Task: estimate the ML-r2SCAN meta-GGA result for Rh3Cr on amorphous SiO2 (remark: a learned potential made the glass).
Answer: W_sep (unrelaxed) 0.77 J/m²

Q: What does ML-r2SCAN meta-GGA give for the HfSiO4/largely disordered Tl interface (remark: a learned potential made the glass)?
A: The W_sep (unrelaxed) is 0.27 J/m².

Task: estimate the ML-r2SCAN meta-GGA result for the Al2O3/W3Ru interface (remark: a learned potential made the glass).
Answer: W_sep (unrelaxed) 2.32 J/m²

Q: What does ML-r2SCAN meta-GGA give for the HfSiO4/crystalline La3Tc interface (remark: a learned potential made the glass)?
A: The W_sep (unrelaxed) is 2.76 J/m².

Q: What does ML-r2SCAN meta-GGA give for the SiO2/largely disordered Ni3Zr interface (remark: a learned potential made the glass)?
A: The W_sep (unrelaxed) is 2.42 J/m².

Task: estimate the ML-r2SCAN meta-GGA result for the Al2O3/crystalline Nb3VN4 interface, with 4.5 interfacial O atoms per nm² (remark: a learned potential made the glass).
Answer: W_sep (unrelaxed) 3.30 J/m²

Q: What does ML-r2SCAN meta-GGA give for BaW on amorphous ZrO2 (remark: a learned potential made the glass)?
A: The W_sep (unrelaxed) is 2.58 J/m².

Q: What does ML-r2SCAN meta-GGA give for the HfSiO4/largely disordered Y3Mo interface (remark: a learned potential made the glass)?
A: The W_sep (unrelaxed) is 3.55 J/m².

Q: What does ML-r2SCAN meta-GGA give for the Al2O3/crystalline Ti3OsN4 interface (remark: a learned potential made the glass)?
A: The W_sep (unrelaxed) is 1.45 J/m².

Q: What does ML-r2SCAN meta-GGA give for Ti3Hf on amorphous Al2O3 with 4.5 O/nm² between them (remark: a learned potential made the glass)?
A: The W_sep (unrelaxed) is 2.97 J/m².

Task: estimate the ML-r2SCAN meta-GGA result for the Al2O3/crystalline HfMoC2 interface (remark: a learned potential made the glass).
Answer: W_sep (unrelaxed) 1.42 J/m²

Task: estimate the ML-r2SCAN meta-GGA result for the Al2O3/BaLa interface, with 2 interfacial O atoms per nm² (remark: a learned potential made the glass).
Answer: W_sep (unrelaxed) 2.70 J/m²